Estimated by a model fitted to DFT

compound; system; method; binding energy (positive if they attract) (Ba_Zr(-2) + Ta_Zr(0) → Ba_Zr–Ta_Zr(-2)) [eV]
m-ZrO2; complex of a Ta dopant on a Zr site and a Ba dopant on a Zr site; ML-HSE06; 0.17